- BiOCl(001) covered by HfO₂(010) [Pbca]: ML-r²SCAN+rVV10 with HSE06 band edges VBM of HfO₂ relative to BiOCl 0.05 eV
- Sc₂O₃–HfO₂ glass (34.2 mol% Sc₂O₃, 65.8 mol% HfO₂): ML-r²SCAN+rVV10 (remark: a learned potential made the glass) mass density 6.90 g/cm^3
- O₆H₁₂SbV₃ in R3m, rhombohedral: ML-r²SCAN+rVV10 hole mass 12.9 m0
- CaTm₂S₄ in Pnma, orthorhombic: ML-DFT-r2SCAN static dielectric constant 15.3
- amorphous S8Ge10Te82: ML-r²SCAN+D3 (remark: a learned potential made the glass) ΔE_f 0.08 eV atom⁻¹
- GeO₂–Nb₂O₅–SiO₂ glass (59.2 mol% GeO₂, 18.3 mol% Nb₂O₅, 22.5 mol% SiO₂): ML-r²SCAN+rVV10 (remark: a learned potential made the glass) Young's modulus 51.5 GPa
- amorphous Hf48Te30Nb17Ta5 oxide: ML-r²SCAN+rVV10 (remark: a learned potential made the glass) energy of formation -2.77 eV atom⁻¹
- CaZnF₄ in Cmc2₁, orthorhombic: ML-DFT-r2SCAN static dielectric constant 9.8
- Ni₂ZnSiFS₃ in Cm, monoclinic: ML-DFT-r2SCAN optical dielectric constant 10.0
- amorphous Al58H42 oxide: ML-r²SCAN+rVV10 (remark: a learned potential made the glass) mass density 2.95 g/cm^3
- BaAu₂SiS₄ in I222, orthorhombic: ML-r²SCAN+rVV10 (remark: without LO-TO splitting) maximum zone-center phonon frequency (no LO-TO splitting) 494 cm^-1
- MgNiO₃ (101̄2) surface in P3̄1c, trigonal, from the bulk band edges: ML-DFT-HSE06 VBM depth below vacuum 8.44 eV
- AcV₃O₉ in P2₁/m, monoclinic, vanadium-site vacancy (v_V): ML-r²SCAN with HSE06 band edges (remark: further charges may be stable) trap level E_t − E_v (+/0) 1.36 eV
- TlGeTa₂Te₂ in P6₃/mmc, hexagonal: ML-r²SCAN+rVV10 bulk modulus B_0 65 GPa
- Na₂TeCl₂F₄ in I4/mmm, tetragonal: ML-r²SCAN+rVV10 hole mass 2.00 m0
- MoSi₂(101)/orthorhombic perovskite BaTiO₃(100) stack: ML-r²SCAN+rVV10 (remark: this method failed a lab check) work of separation 1.52 J/m^2
- ThPo7O16 in Fm-3m: ML-DFT-r2SCAN estimated band-gap energy 2.35 eV
- LaPS₄ in I4₁/acd, tetragonal, lanthanum-site praseodymium (Pr_La), in the growth that favours it most: ML-r²SCAN+rVV10 with HSE06 band edges (remark: further charges may be stable) defect formation energy at mid-gap -0.03 eV
- TeO₂–Bi₂O₃–La₂O₃–WO₃ glass (58.7 mol% TeO₂, 14.4 mol% Bi₂O₃, 10.6 mol% La₂O₃, 16.2 mol% WO₃): ML-r²SCAN+rVV10 (remark: a learned potential made the glass) energy of formation -1.81 eV atom⁻¹
- VHf₂ in P6/mmm, hexagonal, hafnium vacancy hopping, path: the easiest: ML-r²SCAN on a learned potential's paths activation barrier for hopping 0.87 eV
- junction between In₀.₁₈₇₅Ga₀.₈₁₂₅As₀.₅₆₂₅P₀.₄₃₇₅ and Al₀.₀₆₂₅Ga₀.₉₃₇₅As, coherently strained to (110)-oriented GaAs: ML-HSE06 + SOC (remark: this method failed a lab check) CBM of Al₀.₀₆₂₅Ga₀.₉₃₇₅As relative to In₀.₁₈₇₅Ga₀.₈₁₂₅As₀.₅₆₂₅P₀.₄₃₇₅ -0.01 eV
- MnRuO₄ (110) surface in P2/c, monoclinic: ML-DFT-r2SCAN γ_surf 1.13 J/m^2
- I4/mcm Hf2Ge(112) on R-3c Al2O3(11-23), fit 2: ML-r²SCAN+rVV10 with HSE06 band edges (remark: this method failed a lab check) n-SBH 3.64 eV
- interface between ZrIr₃ and CdTe(001): ML-DFT-r2SCAN interface energy 0.92 J/m^2